Machine-learning estimates for materials that may not exist (not calculations):

ML-DFT (r2SCAN) gives Zn2RuB6 (Cmcm) a G-modulus of 125 GPa.
ML-DFT (PBEsol) predicts that the vanadium indium aluminum phosphide VIn17Al18P36 (Pm) has a G-modulus of 38.0 GPa.